Calculated results with some random noise added

Calculations on the N-on-O substitution with the Ga-on-Zn substitution as its nearest neighbour in InGaZnO4 (P2/m) (an ordered alloy) with approximate HSE06 yield a binding energy (attraction positive) for Ga_Zn(+1) + N_O(-1) → Ga_Zn–N_O(0) of 1.13 eV.